These calculated values have been blurred a little, so none is exact

Crystal  Case  Theory  Pair binding energy at total charge 0 [eV]
α-quartz SiO2  Al_Si-Al_Si complex  approximate HSE06  0.02